Output of a DFT surrogate

Within ML-r2SCAN with HSE06's shift, amorphous Zr55Si23Mg22 oxide (remark: a learned potential made the glass; this method failed a lab check) is found to have an estimated Tauc band gap of 5.40 eV.

Within ML-r2SCAN+rVV10, amorphous As43Cu36Zn21 oxide (remark: a learned potential made the glass) is found to have a formation energy of -1.52 eV atom⁻¹.

Within ML-hybrid DFT (HSE06), the beryllium tin chloride BeSnCl₆ (space group P3̄1c) is found to have an estimated band gap of 4.08 eV.

Within ML-r2SCAN+rVV10, an orthorhombic CdP₂(100)/orthorhombic ZrSi(010) junction, lattice match 3 (remark: this method failed a lab check) is found to have a work of separation per unit area of 1.28 J/m^2.

Within ML-hybrid DFT (HSE06), Y3NbO7 (space group P-1) (remark: without LO-TO splitting) is found to have a top zone-centre optical mode of 851 cm⁻¹.

A neutral germanium vacancy in yttrium iron germanide YFe₂Ge₂ (space group I4/mmm) (Ge-rich) was studied in ML-DFT (r2SCAN), where its energy of formation equals 2.57 eV.

Within ML-r2SCAN+rVV10, the (0001) surface of K8AuI3Br4 (space group R-3m) is found to have an E_vac − E_VBM of 5.71 eV.

a Gd₃ONS₂(0 2 1) slab (space group C2/m) (from the bulk band edges) was studied in ML-hybrid DFT (HSE06), where its E_vac − E_VBM equals 5.63 eV.

AsTeCl (space group R3m) was studied in ML-HSE06+D3, where its electronic dielectric constant equals 10.8.

Within ML-GW (G₀W₀@HSE06), Mg₂SbN₃ (space group C2/c) is found to have an estimated band gap of 3.24 eV.

A neutral copper vacancy in CuPdGeAl (space group P4mm) (Cu-rich) was studied in ML-DFT (r2SCAN), where its energy of formation equals 0.01 eV.

Within ML-HSE06 + SOC, Al0.1875Ga0.8125N/In0.0625Al0.25Ga0.6875N on ZnO(10−10) (remark: this method failed a lab check) is found to have a conduction band discontinuity ΔE_c (positive if higher in the second layer) of -0.08 eV.

a SrZrₓSn₁₋ₓO₃ (x = 0.25)/AgTaO₃ heterostructure grown on SrZrO₃(001) was studied in an ML model of a dielectric-dependent hybrid + SOC (remark: this method failed a lab check), where its valence band discontinuity ΔE_v (positive if higher in the first layer) equals -1.08 eV.

Within ML-r2SCAN+rVV10 with HSE06 band edges, single-layer GaSe/1T-TaS₂ (remark: this method failed a lab check) is found to have a Φ_Bn of 1.79 eV.

Within ML-r2SCAN with HSE06 band edges, Pd3B on O-terminated diamond(001) (remark: this method failed a lab check) is found to have a Φ_Bn of 2.83 eV.

Within ML-DD-RSH-CAM, interstitial cadmium in ordered Cd₀.₇₅Hg₀.₂₅Te (space group I4̄2m) (remark: further charges may be stable) is found to have a donor level (+1/0) above E_v of 1.36 eV.